Task: estimate the ML-r²SCAN+rVV10 shifted to the HSE06 gap result for trigonal InMgTlBr₆ (P312).
Answer: birefringence in the long-wavelength limit 0.0157

Task: estimate the ML-r2SCAN result for rhombohedral Cr₄InCuS₈ (R3m).
Answer: cohesive energy Ec 4.09 eV atom⁻¹